Machine-learning estimates, not calculations

We ran ML-estimated HSE06 on the C-on-Si substitution adjacent to an extra Be atom between lattice sites in silicon and found that its binding energy for E_F pinned at the conduction band's bottom is 0.54 eV.